# Approximate values from a learned model for materials that may not exist (not first-principles results)

At the ML-r²SCAN+rVV10 level, H16 N4 O16 Si20 Sr2 (P-1) shows an estimated bandgap of 3.72 eV.

According to ML-r²SCAN+U, Na3MnF7 (P-3) has an estimated bandgap of 3.47 eV.

At the ML-r2SCAN meta-GGA level, B2 O5 P1 Ta2 (P4/mbm) shows an estimated bandgap of 0.00 eV.

According to ML-r²SCANh, NiMnF8 (P21212) has an estimated bandgap of 2.51 eV.

According to ML-r²SCAN+U, Co1 Fe1 O5 V1 (P-1) has an estimated bandgap of 1.89 eV.

At the ML-r2SCAN meta-GGA level, thulium aluminum garnet (Ia-3d) (remark: 4f levels left out) shows an estimated bandgap of 5.44 eV.

According to ML-r²SCAN+rVV10, Ca5 F5 O7 W1 Y1 (P1) has an estimated bandgap of 3.87 eV.

At the ML-r²SCAN+rVV10 level, Cr1 Te5 Ti1 (P21/m) shows an estimated bandgap of 0.00 eV.

At the ML-r²SCAN+rVV10 level, Rb2CdBr2F2 (I4/mmm) shows an estimated bandgap of 3.81 eV.

According to ML-r²SCAN+rVV10, As2 Ca1 S6 Si1 (C2) has an estimated bandgap of 2.26 eV.

At the ML-r²SCAN+U level, NbAsF6 (P-1) shows an estimated bandgap of 1.78 eV.

According to ML-r²SCANh, V2N3 (C2/c) has an estimated bandgap of 0.00 eV.

According to ML-r2SCAN meta-GGA, Cu6 Mg5 Zn1 (Immm) has an estimated bandgap of 0.00 eV.

At the ML-r2SCAN meta-GGA level, Al1 Dy3 (Pm-3m) (remark: 4f levels left out) shows an estimated bandgap of 0.00 eV.

At the ML-r²SCAN+U level, Cr1 Cu1 O3 (Im-3) shows an estimated bandgap of 0.00 eV.

At the ML-r²SCAN+rVV10 level, potassium copper trichloride (P6122) shows an estimated bandgap of 0.93 eV.

According to ML-r2SCAN meta-GGA, InNi3Bi2C3 (Pmmm) has an estimated bandgap of 0.00 eV.

At the ML-r2SCAN meta-GGA level, Cd4 Cl1 I1 Ir2 La1 (I4/mcm) shows an estimated bandgap of 0.00 eV.

According to ML-r2SCAN meta-GGA, Ag1 Co3 (Pm-3m) has an estimated bandgap of 0.00 eV.

According to ML-r2SCAN meta-GGA, La1 Na1 O14 S2 Zr3 (P3m1) has an estimated bandgap of 4.28 eV.

According to ML-r2SCAN meta-GGA, Li4CdZnIn4O4S6 (P21/m) has an estimated bandgap of 1.70 eV.

According to ML-r²SCAN+rVV10, Ni1 Zn2 (P-3m1) has an estimated bandgap of 0.00 eV.

According to ML-r²SCAN+rVV10, Au3InBi2 (Cmcm) has an estimated bandgap of 0.00 eV.

According to ML-r²SCAN+U, holmium chromate (I4122) (remark: 4f levels left out) has an estimated bandgap of 0.36 eV.